Within ML-r2SCAN, NaPb8Sn18Te27 (sodium lead tin telluride) (Fm-3m) is found to have a density of electronic states at εF of 0.247 per eV per atom.
LaCu2Sn12F3 (P4mm) was studied in ML-r2SCAN, where its density of electronic states at εF equals 0.253 per eV per atom.
Within ML-r2SCAN, intermetallic TiCu3Zn2 (P4/mmm) is found to have a density of electronic states at εF of 0.429 per eV per atom.
intermetallic Hf2TiZn3 (R-3m) was studied in ML-r2SCAN, where its density of electronic states at εF equals 0.481 per eV per atom.
Within ML-r2SCAN, intermetallic CsAuGaSn2 (Imm2) is found to have a density of electronic states at εF of 0.324 per eV per atom.
Within ML-r2SCAN, Al8PdSi2Bi4 (I-42m) is found to have a density of electronic states at εF of 0.196 per eV per atom.
intermetallic Y4Pt2Mg (R-3m) was studied in ML-r2SCAN, where its density of electronic states at εF equals 0.687 per eV per atom.
Within ML-r2SCAN, intermetallic Ba3Mg7Al4 (C2/m) is found to have a density of electronic states at εF of 0.552 per eV per atom.
Mg2Sc5In2Pt2 (C2/m) was studied in ML-r2SCAN, where its density of electronic states at εF equals 0.546 per eV per atom.
Within ML-r2SCAN, MnNiP6 (manganese nickel phosphide) (C2/m) is found to have a density of electronic states at εF of 0.227 per eV per atom.
Within ML-r2SCAN, Ga1 La1 Pd3 Si1 Sr1 (P4/nmm) is found to have a density of electronic states at εF of 0.633 per eV per atom.
Within ML-r2SCAN, Ce2Mg6Si3 (cerium magnesium silicide) (P-62m) is found to have a density of electronic states at εF of 0.170 per eV per atom.